Estimated by a model fitted to DFT

crystal & method & remark & ideal work of separation (W$_{sep}$) [J m-2] \\
\hline
film of monoclinic Pd$_{7}$Se$_{2}$ (100) on L12 VRh$_{3}$ (110) & ML-r²SCAN+rVV10 & - & 3.69 \\
film of monoclinic HfTe$_{3}$ (001) on tetragonal Cu$_{2}$ZnSiTe$_{4}$ (001) & ML-r²SCAN+rVV10 & this method failed a lab check: work of separation & 0.43 \\